Na$_7$Bi$_2$Sb$_5$ (sodium bismuth antimonide) -> ML-estimated temperature of fusion: 630 kelvin